The Ni_Nb–Nb_Ni double antisite in NiNb3S6 (P6322, hexagonal) (charge: 0) was studied in ML-r2SCAN, where its ΔE for site exchange of a nearby atom pair equals 2.2 eV.

Within ML-r2SCAN, a single Sn ↔ V site swap in BaSnV2O8 (C2/m, monoclinic) (charge: 0) is found to have a ΔE for site exchange of a nearby atom pair of 2.7 eV.

The Cu_Zn–Zn_Cu double antisite in Rh2Mg2Cu2AuZn (P-4m2, tetragonal) (charge: 0) was studied in ML-r2SCAN, where its ΔE for site exchange of a nearby atom pair equals 0.0 eV.

Within ML-r²SCAN+rVV10, the Ru_Mg–Mg_Ru double antisite in MgRu2Te5 (P21, monoclinic) (charge: 0) is found to have a ΔE for site exchange of a nearby atom pair of 2.2 eV.